compound & symmetry & case & functional & remark & result \\
\hline
Fm$\bar{3}$m Na$_2$O(110)/R$\bar{3}$m Bi$_2$Te$_3$(0001) interface & - & - & ML-r2SCAN+rVV10 with HSE06 band edges & - & valence band offset of the film with respect to the substrate -0.3 eV \\
AgGaHg$_2$Se$_4$ & Cm & - & ML-r2SCAN+rVV10 & without LO-TO splitting & highest phonon wavenumber at q = 0 (without LO–TO splitting) 255 cm-1 \\
ordered ZnTe$_{0.5}$Se$_{0.5}$ & I$\bar{4}$2d & In on the Zn site (In$_\text{Zn}$), in the growth limit that most favours this defect & ML-r2SCAN+rVV10 with HSE06 band edges & further charges may be stable & defect formation energy with E$_F$ halfway between the VBM and CBM 0.3 eV \\
amorphous Si56Sr34Zn10 oxide & - & - & ML-r2SCAN with HSE06's shift & a learned potential made the glass; this method failed a lab check & predicted Tauc gap energy E$_T$ 5.5 eV \\
Mn (manganese metal) & P6$_3$/mmc & isolated W impurity & ML-DFT-r2SCAN & - & solution enthalpy referenced to the pure solute element 0.5 eV \\
MgCrTi(PO4)3 & R3c & - & ML-r2SCAN+U & - & bulk elastic modulus 150 GPa \\
AuO$_2$Pd & P2/m & (001) face & ML-DFT-r2SCAN & - & surface formation energy 1.0 J/m^2 \\
Ba$_2$Pt$_4$Sb$_3$Sr & P$\bar{4}$m2 & - & ML-r2SCAN+rVV10 & - & bulk elastic modulus 82 GPa \\
Cmcm NiB(010)/I4/m Ba$_2$CaWO$_6$(001) interface, fit 2 & - & - & ML-r2SCAN+rVV10 & this method failed a lab check & interfacial work of separation 1.2 J/m^2 \\
Mo6ZnN3Sb2 & Ccce & - & ML-DFT-r2SCAN & - & ΔH$_f$ -0.2 eV per atom \\
SrSc2S4 & Pnma & Hf on Sc's site & ML-r2SCAN with HSE06 band edges & further charges may be stable & E(+1/0) - E$_{VBM}$ 2.3 eV \\
AgBiSe$_2$ (silver bismuth diselenide) & R3m & - & ML-r2SCAN and HSE06 & - & ε$_{inf}$ 14 \\
BaLa$_6$N$_4$O$_{20}$ & P$\bar{1}$ & - & ML-DFT-HSE06 & - & ε$_{inf}$ 3.3 \\
AlB$_3$CuDyFe$_3$ & P$\bar{3}$1m & - & ML-DFT-r2SCAN & 4f levels left out & predicted bandgap 0.0 eV \\
GeSn$_4$Te$_4$ & C2/m & - & ML-r2SCAN+rVV10 & - & bulk elastic modulus 41 GPa \\
B6As & R-3m & - & ML-DFT-r2SCAN & - & predicted bandgap 2.9 eV \\
As$_2$CaMnO$_8$ & C2/m & (101) face & ML-r2SCAN+U & - & surface formation energy 0.7 J/m^2 \\
Be2S5ScSm & Cm & - & ML-r2SCAN+rVV10 & - & CBM effective mass 0.8 mₑ \\
glassy gallium zirconium oxynitride (Ga$_{0.5}$Zr$_{0.5}$O$_{0.554}$N$_{0.797}$) & - & - & ML-r2SCAN with HSE06's shift & a learned potential made the glass; this method failed a lab check & predicted Tauc gap energy E$_T$ 3.0 eV \\
IrMn$_2$O$_9$Ra$_3$ & R$\bar{3}$m & (10$\bar{1}$1) face & ML-RPBE & - & RPBE adsorption energy of CH$_3$ 0.5 eV \\
O$_6$ReSb & P2$_1$/m & - & ML-DFT-r2SCAN & - & hole effective mass m$_h$* 4 mₑ \\
SSb$_2$W & C2/m & - & ML-DFT-r2SCAN & - & bulk elastic modulus 52 GPa \\
Ni5Ga4Ge & P4/m & (100) surface & ML-DFT-r2SCAN & - & surface formation energy 1.3 J/m^2 \\
AlFO$_4$S & P$\bar{1}$ & - & ML-DFT-r2SCAN & - & bulk elastic modulus 75 GPa \\
BaRuY$_3$ & Pmma & (001) face & ML-RPBE & - & RPBE ΔE$_{ads}$(*O) -2.7 eV \\
melt-quenched amorphous Co$_{0.87}$Hf$_{0.08}$P$_{0.05}$ & - & - & ML-DFT-r2SCAN & a learned potential made the glass; the modulus is about 15% above a fully relaxed glass's & Young's modulus 155 GPa \\
In4Al3P7 & Imm2 & In and Al on each other's sites, charge: 0 & ML-DFT-r2SCAN & - & energy required to interchange two atoms on nearby lattice sites -0.1 eV \\
Zn(0001)–zircon-type YVO$_4$(110) interface & - & - & ML-r2SCAN+rVV10 with HSE06 band edges & - & n-type barrier height 0.3 eV \\
single-layer ZrS$_2$ supported on Y(0001) & - & - & ML-r2SCAN+rVV10 with HSE06 band edges & this method failed a lab check & n-type barrier height 0.4 eV \\
NbPt$_3$Ti$_4$ & Pmmm & - & ML-DFT-r2SCAN & - & bulk elastic modulus 188 GPa \\
Pb impurity in Pd at T = 650 K & - & - & ML-DFT-r2SCAN & - & free energy of grain boundary segregation -0.3 eV \\
BiPd$_5$Si & P4/mmm & (113) face & ML-DFT-r2SCAN & - & surface formation energy 1.2 J/m^2 \\